| crystal | theory | remark | threshold voltage shift [V] |
|---|---|---|---|
| amorphous SiO2/HfO2 gate stack with 50% Po–50% Y oxide dipole layer | ML-r²SCAN | a learned potential made the glass; this method failed a lab check; the HfO2 is largely crystalline | -0.74 |
| amorphous SiO2/HfO2 gate stack with 75% Yb–25% Ca oxide dipole layer | ML-r²SCAN | a learned potential made the glass; this method failed a lab check; the HfO2 is largely crystalline | -0.44 |
| amorphous SiO2/HfO2 gate stack with 50% Sn–50% Th oxide dipole layer | ML-r²SCAN | a learned potential made the glass; this method failed a lab check; the HfO2 is largely crystalline | -0.21 |
| amorphous SiO2/HfO2 with an oxide layer of 75% Mo and 25% Sc | ML-r²SCAN | a learned potential made the glass; this method failed a lab check; the HfO2 is largely crystalline | -0.20 |
| amorphous SiO2/HfO2 gate stack with 75% La–25% Ca oxide dipole layer | ML-r²SCAN | a learned potential made the glass; this method failed a lab check; the HfO2 is largely crystalline | -0.74 |
| amorphous SiO2/HfO2 gate stack with 50% Ac–50% Nb oxide dipole layer | ML-r²SCAN | a learned potential made the glass; this method failed a lab check; the HfO2 is largely crystalline | -0.39 |
| amorphous SiO2/HfO2 with an oxide layer of 75% Ta and 25% C | ML-r²SCAN | a learned potential made the glass; this method failed a lab check; the HfO2 is largely crystalline | -0.32 |
| amorphous SiO2/HfO2 with an oxide layer of 75% Ba and 25% V | ML-r²SCAN | a learned potential made the glass; this method failed a lab check; the HfO2 is largely crystalline | -1.14 |